| compound | space group | functional | result |
|---|---|---|---|
| LaAu₆In₃ | P1, triclinic | ML-r2SCAN meta-GGA | unscreened plasma frequency 3.93 eV |
| V₂Mo₂C₃ | R-3m, rhombohedral | ML-r2SCAN meta-GGA | Drude plasma frequency calculated with r2SCAN 4.87 eV |
| HfV₃Ba₂C₂ | P3m1, trigonal | ML-r2SCAN meta-GGA | unscreened plasma frequency 2.30 eV |
| Pt3Bi2Sb2 | Cm | ML-r2SCAN meta-GGA | unscreened plasma frequency 4.10 eV |
| Ru₄SiC₂Sb | P-6m2, hexagonal | ML-r2SCAN meta-GGA | unscreened plasma frequency 4.32 eV |
| La₃S₄ | C2/m, monoclinic | ML-r2SCAN+rVV10 | unscreened plasma frequency 2.32 eV |
| YAg₃In₂ | P-3m1, trigonal | ML-r2SCAN meta-GGA | unscreened plasma frequency 4.95 eV |
| LaY3Mg6 | P21/m | ML-r2SCAN meta-GGA | unscreened plasma frequency 2.05 eV |
| NaCaCoMoAs₄Rh₂ | P-3m1, trigonal | ML-r2SCAN, from the Fermi surface | average Drude plasma frequency 3.09 eV |
| Ti₆CoAs₂ | P-62m, hexagonal | ML-r2SCAN meta-GGA | unscreened plasma frequency 2.85 eV |
| AgZn₂Cu₃ | Cmc2₁, orthorhombic | ML-r2SCAN meta-GGA | unscreened plasma frequency 7.23 eV |
| ordered YAl₀.₅Ga₂.₅ | I4mm, tetragonal | ML-r2SCAN meta-GGA | unscreened plasma frequency 5.03 eV |
| FeCo₄Cu₂Re₄Si | I4/mmm, tetragonal | ML-r2SCAN meta-GGA | unscreened plasma frequency 3.18 eV |
| Al₂Si₈Ni₁₅Ir₁₅ | Fm-3m, cubic | ML-r2SCAN meta-GGA | unscreened plasma frequency 2.76 eV |
| Sc5NiRu3Rh | Pm | ML-r2SCAN meta-GGA | unscreened plasma frequency 4.94 eV |
| In₉Ag₂₄Sn₇Ir₂ | Cmce, orthorhombic | ML-r2SCAN meta-GGA | unscreened plasma frequency 3.80 eV |
| La2Ir4GaGe3 | P-4m2 | ML-r2SCAN meta-GGA | unscreened plasma frequency 3.69 eV |
| Mg₄Zn₂Ag₄Ge₃Au₂ | C2/m, monoclinic | ML-r2SCAN meta-GGA | unscreened plasma frequency 5.11 eV |
| CaCdGe | P-31m, trigonal | ML-r2SCAN meta-GGA | unscreened plasma frequency 1.15 eV |
| Ti2P5Ru3W | I-4m2 | ML-r2SCAN meta-GGA | unscreened plasma frequency 2.98 eV |
| YbPa₃Zn₈Ge₈ | Immm, orthorhombic | ML-r2SCAN meta-GGA | unscreened plasma frequency 2.11 eV |
| Ni₅Au₄Ga | P-1, triclinic | ML-r2SCAN meta-GGA | unscreened plasma frequency 4.54 eV |
| Sc₄Fe₂PdIn | R-3m, rhombohedral | ML-r2SCAN meta-GGA | unscreened plasma frequency 3.31 eV |
| Ti6NiAl2 | P-62m | ML-r2SCAN meta-GGA | unscreened plasma frequency 2.61 eV |